Calculated results with some random noise added

approximate HSE06 predicts that Ca on Ga's site next to In on Ga's site in wurtzite GaN [P63mc] has an E(+/0) - E$_{VBM}$ of 0.16 eV.
approximate HSE06 gives a Ti-on-Hf substitution next to a N-on-O substitution in zircon-type HfSiO$_4$ (remark: N_O–Ti_Hf(+5) may not be converged; N_O–Ti_Hf(+4) may not be converged; the host may rearrange around N_O–Ti_Hf(+4); the host may rearrange around N_O–Ti_Hf(+5)) an E(5+/4+) - E$_{VBM}$ of 0.02 eV.
approximate HSE06 gives S on O's site next to Ta on Hf's site in monoclinic HfO2 [P21/c] (remark: the host may rearrange around S_O–Ta_Hf(+7); S_O–Ta_Hf(+7) may not be converged; S_O–Ta_Hf(+5) may not be converged; the host may rearrange around S_O–Ta_Hf(+5); a level of S_O–Ta_Hf may be missing) an E(7+/5+) - E$_{VBM}$ of 0.74 eV.
approximate HSE06 predicts that N on O's site next to interstitial F in InGaZnO4 [P2/m] (an ordered alloy) (remark: N_O–F_i(0) can rearrange into a lower defect; the host may rearrange around N_O–F_i(0); N_O–F_i can rearrange into a lower defect) has an E(0/-) - E$_{VBM}$ of 2.4 eV.
approximate HSE06 predicts that an Y-on-Zr substitution next to a Ta-on-Hf substitution in ordered Hf$_{0.5}$Zr$_{0.5}$O$_2$ [Pc, monoclinic] (chemically ordered alloy) has an E(+/0) - E$_{VBM}$ of 0.56 eV.
approximate HSE06 gives C at an interstitial site next to substitutional S in Si (remark: S_Si–C_i(0) can rearrange into a lower defect; S_Si–C_i(0) has rearranged away from the named sites; S_Si–C_i can rearrange into a lower defect) an E(+/0) - E$_{VBM}$ of -0.02 eV.
approximate HSE06 gives N on O's site next to Zn on In's site in bixbyite In2O3 [Ia-3] an E(4+/3+) - E$_{VBM}$ of 0.54 eV.
approximate HSE06 predicts that a Cd vacancy next to a Ga-on-Cd substitution in CdTe has an E(+/-) - E$_{VBM}$ of 0.02 eV.
approximate HSE06 gives a C vacancy next to a C vacancy in 4H-SiC an E(0/-) - E$_{VBM}$ of 2.73 eV.
approximate HSE06 predicts that a Si-on-Al substitution next to a Hf-on-Al substitution in AlN has an E(0/-) - E$_{VBM}$ of 4.76 eV.
approximate HSE06 predicts that an O vacancy next to a La vacancy in rhombohedral LaAlO$_3$ has an E(0/-) - E$_{VBM}$ of 0.41 eV.
approximate HSE06 predicts that a N-on-O substitution next to a F-on-O substitution in α-Al$_2$O$_3$ [R$\bar{3}$c, rhombohedral] has an E(3+/2+) - E$_{VBM}$ of 0.25 eV.
approximate HSE06 predicts that an In-on-Zn substitution next to an Ag-on-Zn substitution in ZnO has an E(+/0) - E$_{VBM}$ of 0.97 eV.
approximate HSE06 gives an In vacancy next to a S-on-P substitution in InP (remark: S_P–v_In can rearrange into a lower defect) an E(-/2-) - E$_{VBM}$ of 0.8 eV.